Surrogate-model predictions

alpha-quartz SiO2 (P3221), 1NN complex of the Sc_Si substitutional defect with Y substituting for Si / ML-HSE06 (remark: shallow levels aren't counted) / transition level above valence band (0/-1): 2.02 eV
4H-SiC, Zn-on-C substitution paired with Sc substituting for Si at nearest-neighbour distance / ML-estimated HSE06 (remark: shallow levels aren't counted) / thermodynamic charge transition level (+2/+1) from the valence band: 0.05 eV
α-Al2O3, nearest-neighbor pair of a Fe interstitial and a La_Al substitution / surrogate HSE06 (remark: shallow levels aren't counted) / position of the +3/+2 level above the VBM: 1.6 eV
B4 ZnO, F on the O sublattice with substitutional La on the Zn site as its nearest neighbour / estimated HSE06 (remark: shallow levels aren't counted) / ε(+2/0) − E_V: 2.5 eV
cubic diamond (C), nearest-neighbor pair of interstitial Cu and an extra, interstitial C atom / ML-predicted HSE06 (remark: shallow levels aren't counted) / thermodynamic +1/0 level above the valence band: 1.87 eV
zinc-blende GaAs, nearest-neighbour configuration of N at a site normally held by As and the Sr_Ga substitutional defect / surrogate HSE06 (remark: shallow levels aren't counted) / position of the 0/-1 level above the VBM: 0.11 eV
β-Ga2O3, Mn on Ga's site next to S on O's site / ML-HSE06 (remark: shallow levels aren't counted) / location of ε(+3/+2) above the valence band edge: 1.38 eV
litharge-type SnO, P on Sn's site next to Sc on Sn's site / ML-estimated HSE06 (remark: shallow levels aren't counted) / +2/0 charge-state transition energy above the VBM: 0.13 eV
m-HfO2, N replacing an O atom next to substitutional P on the O sublattice / ML-estimated HSE06 (remark: shallow levels aren't counted) / transition level for +2/0 relative to the VBM: 2.97 eV
wurtzite GaN, C at a site normally held by Ga immediately neighbouring the P-on-Ga substitution / surrogate HSE06 (remark: shallow levels aren't counted) / +3/+1 charge-state transition energy above the VBM: 2.26 eV
bulk hexagonal BN, As_B-Fe_B complex / surrogate HSE06 (remark: shallow levels aren't counted) / transition level above valence band (+1/0): 3.09 eV
diamond cubic Si (Fd-3m), C_i defect adjacent to substitutional Ag on the Si site / ML-predicted HSE06 (remark: shallow levels aren't counted) / location of ε(+1/0) above the valence band edge: 0.27 eV
alpha-quartz GeO2 (P3121), Ti occupying one Ge site in the first coordination shell of an empty Ge lattice site / ML-estimated HSE06 (remark: shallow levels aren't counted) / transition level for -1/-2 relative to the VBM: 3.87 eV
crystalline InGaZnO4, with Ga and Zn ordered in rows, Fe at an interstitial site next to the Sn_Ga substitutional defect / ML-predicted HSE06 (remark: shallow levels aren't counted) / thermodynamic +2/+1 level above the valence band: 2.33 eV